Machine-learning estimates for possibly hypothetical materials (not calculations)

[ML-DFT-r2SCAN] Pd6Sn2P (space group P-62m): Poisson coefficient = 0.369
[ML-DFT-r2SCAN] TiMoCr4 (space group F-43m): Poisson coefficient = 0.361